Estimates, from a fitted model

ML-estimated mean atomic volume [Å³/atom]
CsRb(HfSe4)2: 30.6
HoLi₀.₈V₀.₂Sb₂: 23.5
RbSr₃P₃O₁₁: 15.03
RbTi₂MnP₂O₁₁: 12.91
Ce₂AuN₂O: 15.75
Sr2IrCO6: 12.53
SiB₁₁H₁₅C₄F₆: 10.11
Cs₂BaAs₄Li₈O₁₆: 13.97
CaGe₂Ru₃: 16.87
RbH4NCl4: 18.41
Cs₂V₂RhO₆F₃: 16.85
Sc₀.₉₁Y₀.₀₉Co₅: 12.98
TiCd₃S₅: 22.3
Ba₂NdAg₅S₆: 23.3
Sc3Co3Ga2Si: 15.50
TmAuBi: 25.2
H4C8SeI2F4: 15.48
Cs₂AuCl₅: 32.1
YAl₃In₄O₁₂: 11.16
Sr₅Sm₈Sn₄O₂₁: 15.93
Sc₂Nb₂.₈₅Zr₀.₁₅Si₄: 16.62
La3PO7: 14.81
BaCuSi₂Ni₂O₈: 12.14
La₃O₂Br₃: 24.9
LaIr₁.₇Si₀.₃: 19.13
Cs₃BiSICl₃: 38.5
Rb₂NaAlH₆: 14.62
AlLaI₄: 40.5
YbCdTe₄ [#216]: 31.2
Sr₃TeN [#221]: 27.7
Ba5In3Cl19: 27.9
Eu₃Ge₂As₄: 25.7